Machine-learning estimates, not calculations

alpha-quartz SiO2 (space group P3221), Cu atom at an interstitial site beside As substituting for Si by ML-estimated HSE06 => binding energy for As_Si(0) + Cu_i(+1) → As_Si–Cu_i(+1) 0.97 eV
4H-SiC, one Cu atom in an interstitial position and substitutional Al on the Si site side by side by ML-HSE06 => binding energy (positive if they attract) (Fermi level at the valence band's top) 0.69 eV
wurtzite GaN, complex of a single La atom replacing Ga and the Hf_Ga substitutional defect at nearest-neighbour separation by ML-HSE06 => complex binding energy for total charge +1 0.12 eV
theta-Al2O3, H interstitial beside C replacing an Al atom by ML-estimated HSE06 => complex binding energy, C_Al(-1) + H_i(-1) → C_Al–H_i(-2) 1.64 eV
beta-Ga2O3, complex of carbon in place of one oxygen atom and iron in place of one gallium atom by ML-predicted HSE06 => binding energy for C_O(0) + Fe_Ga(0) → C_O–Fe_Ga(0) 0.02 eV
ZB GaAs, Br on As's site next to a vacancy of As by surrogate HSE06 => Fermi-level-dependent binding energy at mid-gap 0.82 eV
cubic BAs, interstitial Cl beside a B atom occupying an As site by ML-HSE06 (remark: shallow levels aren't counted) => thermodynamic charge transition level (0/-1) from the valence band 0.67 eV
Hf0.5Zr0.5O2 in hafnia's polar orthorhombic form, with Hf and Zr in alternate (001) planes, Sc on Zr's site next to Y on Hf's site by estimated HSE06 (remark: shallow levels aren't counted) => thermodynamic charge transition level (+2/+1) from the valence band 0.41 eV
diamond (C), sulfur in place of one carbon atom next to an extra, interstitial chromium atom by ML-predicted HSE06 => fixed-charge binding energy for S_C(+1) + Cr_i(+1) → S_C–Cr_i(+2) 0.49 eV
diamond-cubic Ge, Te on Ge's site next to interstitial F by ML-estimated HSE06 => binding energy (positive if they attract) (Te_Ge(+2) + F_i(-1) → Te_Ge–F_i(+1)) 0.79 eV
ZnO (space group P63mc), interstitial Ni diffusion, wurtzite, charge +1 by surrogate HSE06 => migration enthalpy 0.42 eV
monoclinic ZrO2, Nb_Zr-Ta_Zr pair by surrogate HSE06 (remark: shallow levels aren't counted) => transition level for +2/+1 relative to the VBM 3.63 eV
diamond cubic Si (space group Fd-3m), As on Si's site next to interstitial Cr by ML-predicted HSE06 => binding energy (positive if they attract) (Fermi level at the conduction band's bottom) 0.16 eV
polar orthorhombic HfO2, Lu_Hf-S_O complex by ML-predicted HSE06 (remark: shallow levels aren't counted) => location of ε(+7/+5) above the valence band edge 0.61 eV
B3 AlAs, complex of substitutional Ga on the As sublattice and a Be atom at an interstitial site by ML-HSE06 (remark: shallow levels aren't counted) => thermodynamic charge transition level (0/-2) from the valence band 2.03 eV
2H-WSe2 (space group P63/mmc), single Se vacancy next to the Be-on-W substitution by ML-estimated HSE06 (remark: shallow levels aren't counted) => ε(-2/-3) − E_V 1.11 eV
bulk hexagonal BN, Zn_B-V_N pair by ML-estimated HSE06 => binding energy (positive if they attract) (Zn_B(0) + v_N(+1) → Zn_B–v_N(+1)) 3.31 eV
ZnS (space group F-43m), vanadium migration by the interstitial mechanism, zinc-blende, charge +3 by surrogate hybrid DFT (HSE06) => migration barrier 1.29 eV
2H-WS2 (space group P63/mmc), Re_W-V_W pair by ML-estimated HSE06 => binding energy (Fermi level at the valence band's top) 0.39 eV
wurtzite AlN, nearest-neighbour pair of one Al atom in an interstitial position and S on the N sublattice by ML-HSE06 (remark: shallow levels aren't counted) => transition level for +4/+2 relative to the VBM 2.94 eV
InP, interstitially diffusing W, q = +3, zinc-blende by ML-r2SCAN => hopping barrier for long-range diffusion 1.59 eV
CuAu-I ordered InGaAs2 (space group P-4m2), complex of Se at an As site and Sn in place of one In atom, an ordered alloy by ML-predicted HSE06 => reaction energy gain for Se_As(+1) + Sn_In(+1) + 2 e⁻ → Se_As–Sn_In(0) -0.32 eV
tetragonal SrTiO3, complex of a single C atom replacing O and one Al atom in place of a host Sr atom at nearest-neighbour separation by ML-HSE06 (remark: shallow levels aren't counted) => +1/-1 thermodynamic level (from VBM) 2.78 eV
B1 MgO, Cr interstitial beside substitutional Re on the Mg sublattice by ML-estimated HSE06 (remark: shallow levels aren't counted) => thermodynamic +3/+2 level above the valence band 2.93 eV